Surrogate-model predictions

diamond (C), Mg substituting for C as a nearest neighbour of interstitial Na
functional: ML-HSE06
remark: shallow levels aren't counted
CBM-referenced depth of ε(0/-1): 3.06 eV

quartz (SiO2) (P3221), single Cu atom replacing Si with one Zr atom in place of a host Si atom as its nearest neighbour
functional: ML-predicted HSE06
remark: shallow levels aren't counted
(0/-1) level measured from the valence band maximum: 1.56 eV

α-Al2O3, tin substituting for aluminum paired with a titanium atom occupying an aluminum site
functional: estimated HSE06
energy lowering upon pairing, Sn_Al(+1) + Ti_Al(+1) → Sn_Al–Ti_Al(+2): -0.4 eV

wurtzite GaN (P63mc), interstitial N atom paired with one Hf atom in place of a host Ga atom at nearest-neighbour distance
functional: ML-estimated HSE06
charge-conserving binding energy for Hf_Ga(+1) + N_i(+1) → Hf_Ga–N_i(+2): -0.49 eV

3C-SiC, Ge_Si-V_C pair
functional: surrogate HSE06
reaction energy gain for Ge_Si(0) + v_C(0) → Ge_Si–v_C(0): 0.45 eV

HfO2, mobile interstitial Au, q = 0, polar orthorhombic
functional: ML-predicted HSE06
long-range migration barrier: 1.26 eV

zinc-blende GaSb, single K atom replacing Ga with the Nb_Ga substitutional defect as its nearest neighbour
functional: ML-estimated HSE06
fixed-charge binding energy for K_Ga(0) + Nb_Ga(0) → K_Ga–Nb_Ga(0): 0.14 eV

2H-MoS2 (P63/mmc), W-on-Mo substitution and B substituting for Mo on neighbouring sites
functional: ML-HSE06
remark: shallow levels aren't counted
transition level for 0/-1 relative to the VBM: 0.24 eV